Properties predicted by machine learning for real and hypothetical materials (not simulated directly).

formula, space group, method, "ε″ (interband, 1 eV)"
LaPd2Te2C, I4/mmm, ML-r2SCAN, 12.4
Hf5N4F, Immm, ML-r2SCAN, 35.1
Sm₆C₂OSb₂, C2/m, ML-r2SCAN, 10.9
VMn2, I4/mmm, ML-r2SCAN, 20.5
Al₂Cu₄MgCe, R3̄m, ML-r2SCAN, 38.0
CuGaZr, P4/mmm, ML-r2SCAN, 30.5
Cu₃Pt₄Mg₂, C2/m, ML-r2SCAN, 35.9
PdIr₄La₈, I4/mcm, ML-r2SCAN, 38.3
Pb₆Ag₆Ca, Immm, ML-r2SCAN, 50.3
CuAgZr, P4/nmm, ML-r2SCAN, 31.0
Al₃RuMn, P4mm, ML-r2SCAN, 18.8
ScPb₃O₆, Cmmm, ML-r2SCAN, 0.78